Estimates, from a fitted model

Specification: ML-estimated θ_D of YC6, 558 kelvin
If I recall correctly, VGePd has an ML-estimated melting point of 1323 K.